At the ML-r2SCAN meta-GGA level, AgAl3O5(210) surface (space group Pna21, orthorhombic) shows a surface energy per unit area of 1.50 J/m².
According to ML-r²SCAN+rVV10, AlCdInTe4(100) surface (space group I-4, tetragonal) has a surface energy per unit area of 0.51 J/m².
According to ML-r2SCAN meta-GGA, the (0001) surface of Sn3NbGa3O13 (space group R3) has a surface energy per unit area of 1.10 J/m².
At the ML-r2SCAN meta-GGA level, Ca2OsZn(311) surface (space group Fm-3m, cubic) shows a surface energy per unit area of 0.69 J/m².
According to ML-r2SCAN meta-GGA, Ga8Ni(301) surface (space group I4/mmm, tetragonal) has a surface energy per unit area of 0.48 J/m².
At the ML-r2SCAN meta-GGA level, As2Ba2OZn2(10-10) surface (space group P63/mmc, hexagonal) shows a surface energy per unit area of 0.61 J/m².
According to ML-r2SCAN meta-GGA, C4Hf4Ta(100) surface (space group Cmce, orthorhombic) has a surface energy per unit area of 2.04 J/m².
At the ML-r2SCAN meta-GGA level, Te2Y(11-21) surface (space group P6/mmm, hexagonal) shows a surface energy per unit area of 0.25 J/m².
According to ML-r2SCAN meta-GGA, the (171) surface of SrRhHg (space group Cmcm) has a surface energy per unit area of 0.77 J/m².
According to ML-r2SCAN meta-GGA, Ag7Bi8Cl40K8Li(51-2) surface (space group C2, monoclinic) has a surface energy per unit area of 0.16 J/m².
At the ML-r2SCAN meta-GGA level, CHf3Re2(310) surface (space group P4132, cubic) shows a surface energy per unit area of 2.61 J/m².
According to ML-r2SCAN meta-GGA, Fe3Ni2Y3(10-10) surface (space group P-62m, hexagonal) has a surface energy per unit area of 1.34 J/m².
At the ML-r2SCAN meta-GGA level, GaSb5Sr2(100) surface (space group P21212, orthorhombic) shows a surface energy per unit area of 0.43 J/m².
At the ML-r²SCAN+D4 level, La2LiNp(01-12) surface (space group P-3m1, trigonal) shows a surface energy per unit area of 0.84 J/m².
At the ML-r2SCAN meta-GGA level, CsS2Ta(11-22) surface (space group P63/mmc, hexagonal) shows a surface energy per unit area of 0.39 J/m².
According to ML-r2SCAN meta-GGA, AlGe4Mn2Sn(10-11) surface (space group R-3m, rhombohedral) has a surface energy per unit area of 0.75 J/m².
At the ML-r2SCAN meta-GGA level, GaIn6Sn(10-1) surface (space group P-1, triclinic) shows a surface energy per unit area of 0.37 J/m².
According to ML-r2SCAN meta-GGA, the (010) surface of AgTiO(PO4) (space group Pna21) has a surface energy per unit area of 0.79 J/m².
According to ML-r²SCAN+rVV10, Al3Ba8Ni6Pd2Sb(103) surface (space group I-4, tetragonal) has a surface energy per unit area of 0.64 J/m².
At the ML-r²SCAN+rVV10 level, GeH64Si15(1-20) surface (space group P1, triclinic) shows a surface energy per unit area of 0.07 J/m².
According to ML-r2SCAN meta-GGA, InO12P3Pb3(11-1) surface (space group Cc, monoclinic) has a surface energy per unit area of 0.62 J/m².
According to ML-r2SCAN meta-GGA, PdS15Zn15(001) surface (space group Pmm2, orthorhombic) has a surface energy per unit area of 0.64 J/m².
At the ML-r2SCAN meta-GGA level, the (110) surface of Li3Zr2Sc2Cu3 (space group C2/m) shows a surface energy per unit area of 1.17 J/m².
According to ML-r2SCAN meta-GGA, N2TiZr(100) surface (space group I41/amd, tetragonal) has a surface energy per unit area of 1.51 J/m².
At the ML-DFT (PBEsol) level, the (0001) surface of ZrFe3Si2Ge6 (space group P-3) shows a surface energy per unit area of 1.29 J/m².
According to ML-r2SCAN meta-GGA, C3Se3Ti4V3(20-1) surface (space group C2, monoclinic) has a surface energy per unit area of 1.15 J/m².
According to ML-DFT (PBEsol), C3Ga2Nb5(01-18) surface (space group R-3m, rhombohedral) has a surface energy per unit area of 2.47 J/m².
At the ML-r²SCAN+rVV10 level, a (021) slab of lutetium pyrogermanate (Lu2Ge2O7) (space group C2/m, monoclinic) shows a surface energy per unit area of 1.40 J/m².
At the ML-r2SCAN meta-GGA level, Ag4Au3HHg3In(10-11) surface (space group P-62m, hexagonal) shows a surface energy per unit area of 0.59 J/m².
At the ML-r2SCAN meta-GGA level, C5H6NO3P(001) surface (space group Pna21, orthorhombic) shows a surface energy per unit area of 0.20 J/m².
According to ML-r2SCAN meta-GGA, CuNi7Pd4(01-14) surface (space group P-3m1, trigonal) has a surface energy per unit area of 1.72 J/m².
At the ML-r2SCAN meta-GGA level, the (001) surface of C2Ge2O7 (space group P21/c) shows a surface energy per unit area of 0.14 J/m².